# Values estimated by a neural network for possibly hypothetical materials

Q: What does ML-r2SCAN+U give for the (110) surface of AgAl(CO3)2 (space group C2/c) (from the bulk band edges)?
A: The VBM depth below vacuum is 7.41 eV.

Task: estimate the ML-r2SCAN with HSE06 band edges result for a native Sr interstitial in SrSi(PO4)2 (space group C2/m, No. 12) (growth conditions giving the lowest defect formation energy) (remark: further charges may be stable).
Answer: defect formation energy at mid-gap 4.64 eV

Q: What does ML-r2SCAN give for melt-quenched amorphous Ge18Se55Te27 (remark: a learned potential made the glass)?
A: The low-frequency dielectric constant is 13.0.

Task: estimate the ML-r2SCAN+rVV10 result for Ir(001)/NiSi(011) (remark: this method failed a lab check).
Answer: W_sep 4.73 J m⁻²